Estimated by a model fitted to DFT

Task: estimate the estimated DFT-HSE06 result for Ca on Hf's site next to interstitial H in HfO2 (Pca21) (remark: shallow levels aren't counted).
Answer: charge-state transition level (+1/−1) referenced to the VBM 0.98 eV